Machine-learning estimates, not calculations

estimated r²SCAN+rVV10 gives CuAu(101) on top of rutile-type TiO₂(100) (remark: this method failed a lab check: a work of adhesion's change between two substrates) a work of separation of 0.68 J/m². estimated r²SCAN+rVV10 predicts that Ta₄N₅(001)/VP(101̄0) has a work of separation of 1.42 J/m². estimated r²SCAN+rVV10 gives CuAu(101)/Bi₂Te₃(0001) (remark: this method failed a lab check: work of separation) a work of separation of 0.77 J/m². estimated r²SCAN+rVV10 gives Co₂MnAl(100)/Cu(111) a work of separation of 3.4 J/m². estimated r²SCAN+rVV10 gives P6/mmm VB2(10-12) on P21/m HfS3(001) (remark: this method failed a lab check: work of separation) a work of separation of 1.86 J/m². estimated r²SCAN+rVV10 gives Pm-3m Sc3InN(100) on Pnnm PtGe2(110) a work of separation of 2.64 J/m². estimated r²SCAN+rVV10 predicts that CuPd(110) on top of B-terminated NbB₂(0001) (remark: this method has passed no lab check, and failed one on pairs that react) has a work of separation of 3.68 J/m². estimated r²SCAN+rVV10 predicts that InAs(100)/Ba₃P₄(100) has a work of separation of 1.5 J/m². estimated r²SCAN+rVV10 gives TiSe(101̄0)/CdSiAs₂(110) (remark: this method failed a lab check: work of separation) a work of separation of 0.68 J/m². estimated r²SCAN+rVV10 gives Ti₃AlN(100)/AlTi₄N₃(0001) a work of separation of 3.79 J/m². estimated r²SCAN+rVV10 gives InSb(110)/SiC₂N₄(100) a work of separation of 1.16 J/m². estimated r²SCAN+rVV10 gives Pmmn Ag3Sn(100) on P63/mmc Ti(10-11) a work of separation of 3.22 J/m².